These calculated values have been blurred a little, so none is exact.

Entry for interstitial tantalum diffusion in monoclinic ZrO2 (2+ charge state, unpaired electrons: 1): approximate DFT (r2SCAN) E_mig along [1 0 1] = about 3.21 eV.
Within the approximate hybrid DFT (HSE06) approximation, the 3D migration barrier for interstitial zinc diffusion in zinc-blende AlAs (neutral charge state) takes the value 1.29 eV.
For interstitial zinc diffusion in monoclinic ZrO2 (neutral charge state), the approximate DFT (r2SCAN) migration energy along at least the [0 1 0] direction is about 3.0 eV.
Property: 3D migration barrier; system: interstitial nickel diffusion in diamond-cubic Si (neutral charge state); approximate DFT (r2SCAN) value: about 0.46 eV.
With the approximate DFT (r2SCAN) functional, the 3D migration barrier for interstitial manganese diffusion in rock-salt MgO (2+ charge state, unpaired electrons: 5) works out to about 0.37 eV.
[approximate DFT (r2SCAN)] The 3D migration barrier for Mn migration by the interstitial mechanism in Y2O3 (Ia-3, bixbyite, charge +2, unpaired electrons: 5) is about 0.16 eV.
The energy barrier for migration within the (0 0 1) plane obtained with approximate DFT (r2SCAN) for interstitial bromine diffusion in bulk 2H-WS2 (1- charge state) (remark: r2SCAN's barrier changed by -0.40 eV from the smaller supercell to the larger, so it may not be converged in the cell's size) is 1.20 eV.
Estimated 3D migration barrier for vacancy-mediated nickel diffusion on the ruthenium sublattice in hcp Ru (approximate DFT (r2SCAN)): about 1.72 eV.
Using approximate DFT (r2SCAN), we find that the E_mig along [0 0 1] for interstitial beryllium diffusion in monoclinic ZrO2 (2+ charge state) is 0.8 eV.
Approximate hybrid DFT (HSE06) predicts the E_mig along [0 0 1] for interstitial cobalt diffusion in rutile SnO2 (2+ charge state, unpaired electrons: 3) to be 0.2 eV.
Within approximate hybrid DFT (HSE06), the 3D migration barrier for Ga migration by the interstitial mechanism in Sc2O3 (Ia-3, bixbyite, charge +3) comes to about 1.22 eV.
For the 3D migration barrier of interstitial tungsten diffusion in fluorite-type CaF2 (2+ charge state) (remark: 4 of the search's elastic bands or relaxations gave no result, which could hide a lower path; r2SCAN's barrier changed by -0.58 eV from the smaller supercell to the larger, so it may not be converged in the cell's size; The program warned of excitonic_instability at the lowest form or on the highest hop, so an electronic state may not be the lowest; At the highest saddle the closed shell isn't the lowest electronic state), approximate hybrid DFT (HSE06) yields 4.51 eV.
For interstitial sulfur diffusion in ordered ferroelectric HfZrO4 (2+ charge state), we find the approximate DFT (r2SCAN) E_mig along [1 0 0] to be about 1.28 eV.
